Estimates, from a fitted model

Table. ML-estimated highest optical phonon frequency [cm⁻¹].
EuBAs2 = 631
PtAg(PS3)2 = 606
Rb2NaSc0.97Ce0.03Cl6 = 321
CdICl = 211
CeSi2P4 = 544
Cr6Ir3Se16 = 286
PtCrO4 = 756
BaSnGe3O8.91S0.09 = 928